Neural-network predictions for real and hypothetical materials (not calculations).

## GaEuF6 (R-3), at 300 K
ML-r²SCAN+U results
kL (no isotope scattering): 3.0 W/m·K

## orthorhombic SrRh2S4 (Pnma), calculated at 300 K
ML-r²SCAN results
kL (no isotope scattering): 7 W/m·K

## rhombohedral Ca3SiO5 (R3m)
ML-r²SCAN results
average lattice thermal conductivity κL at room temperature without isotope scattering (Boltzmann transport equation, r2SCAN): 2.9 W/m·K

## Zn3Cu6Si3Se4O8 (I-42m), at 300 K
ML-r²SCAN+rVV10 results
kL (no isotope scattering): 1.4 W/m·K

## monoclinic Ba6TeS5 (C2/m), calculated at 300 K
ML-r²SCAN+rVV10 results
kL (no isotope scattering): 4 W/m·K

## K2BeSnSe4 (I-4), temperature: 300
ML-r²SCAN+rVV10 results
average lattice thermal conductivity κL at room temperature without isotope scattering (Boltzmann transport equation, r2SCAN): 0.8 W/m·K

## BaSiTeAu2Se3 (P-4)
ML-r²SCAN+rVV10 results
average lattice thermal conductivity κL at room temperature without isotope scattering (Boltzmann transport equation, r2SCAN): 0.6 W/m·K

## monoclinic K2Ca2TiF10 (C2/m), calculated at 300 K
ML-r²SCAN results
kL (no isotope scattering): 1.3 W/m·K